1. KTaO₃–SrSnO₃ heterointerface on a (001) SrZrO₃ substrate: an ML model of a dielectric-dependent hybrid + spin-orbit coupling (remark: this method failed a lab check) electron barrier from the first layer into the second -0.06 eV
2. GaSb₀.₃₁₂₅As₀.₆₈₇₅–AlAs heterointerface on a (001) GaSb substrate: ML-HSE06 + spin-orbit coupling (remark: this method failed a lab check) hole barrier from the first layer into the second 0.67 eV
3. Ta2MnRu in P4/mmm, (212) surface: ML-r2SCAN+rVV10 surface energy 3.24 J/m2
4. C₁₂H₈CdI₂N₂ in No. 15: ML-r2SCAN+rVV10 estimated band gap 2.29 eV
5. Cs2K3Li3SrMgCo2As4S4 in P-1: ML-HSE06 estimated band gap 1.45 eV
6. MoO₂(101̄) [P2₁/c] on GaP(100) [F4̄3m]: ML-r2SCAN+rVV10 with HSE06 band edges (remark: this method failed a lab check) electron barrier 1.69 eV
7. Mg6Pd2Pt in Amm2, (124) surface: ML-r2SCAN work function 3.85 eV
8. Ir₂Re in No. 194, (101̄2)-oriented surface: ML-r2SCAN work function 5.09 eV